# Machine-learning estimates for known or invented materials

When Al$_{3}$Sc(111) on Y-terminated YB$_{2}$(0001) (aluminium diboride type) is calculated with ML-r²SCAN+rVV10 (remark: this method failed a lab check), the work of interfacial separation per unit area is 2.44 J m-2. We ran an ML model of a dielectric-dependent hybrid + spin-orbit coupling on the junction between β-Al$_{0.5}$In$_{0.25}$Ga$_{1.25}$O$_{3}$ and β-Al$_{1.5}$In$_{0.25}$Ga$_{0.25}$O$_{3}$, coherently strained to (−201)-oriented β-AlIn$_{0.5}$Ga$_{0.5}$O$_{3}$ (remark: this method failed a lab check) and found that its VBM of β-Al$_{0.5}$In$_{0.25}$Ga$_{1.25}$O$_{3}$ relative to β-Al$_{1.5}$In$_{0.25}$Ga$_{0.25}$O$_{3}$ is 0.37 eV. When ZnGa$_{7}$Si (zinc gallium silicide) (Pmm2) is calculated with ML-r²SCAN, the room-temperature resistivity is 11.6 uOhm cm. We ran ML-r²SCAN+rVV10 on In$_{4}$SnAs$_{2}$Se (P2/m) and found that its bulk modulus B$_{0}$ is 57 GPa.